formula & space group & case & theory & remark & result \\
\hline
Ca$_{2}$In/diamond(100) Schottky contact & - & - & ML-r2SCAN with HSE06 band edges & this method failed a lab check & n-type barrier height 4.44 eV \\
In0.0625Al0.0625Ga0.875Sb/In0.875Ga0.125As0.8125Sb0.1875 on In0.75Al0.25As(001) & - & - & ML-HSE06+SOC & this method failed a lab check & conduction band step from the first layer to the second layer -0.96 eV \\
monolayer WSi$_{2}$N$_{4}$ on an Au(111) electrode & - & - & ML-r2SCAN+rVV10 & - & W$_{ad}$ (unrelaxed) 0.49 J/m2 \\
orthorhombic CsBiN (010) & #31 & - & ML-r2SCAN+rVV10 & - & surface energy σ 0.21 J/m2 \\
tetragonal ordered Sr$_{0.8}$Ba$_{0.2}$O & #87 & barium self-interstitial (Ba$_\text{i}$) & ML-r2SCAN with HSE06 band edges & further charges may be stable & donor level (+/0) above E$_{v}$ 4.29 eV \\
bilayer YCl(OH)2 (group 62) & - & - & ML-r2SCAN+rVV10 & this method failed a lab check & reversible work of separation per unit interface area 0.730 J/m2 \\
In$_{0.0625}$Al$_{0.25}$Ga$_{0.6875}$N/AlGaN (12.5% Al) heterojunction, pseudomorphic on AlN(0001) & - & - & ML-HSE06+SOC & this method failed a lab check & valence band step from the second layer to the first layer 0.01 eV \\
monoclinic YIn$_{4}$N$_{5}$ & #4 & - & ML-GW (G0W0@HSE06) & - & predicted energy gap 1.47 eV \\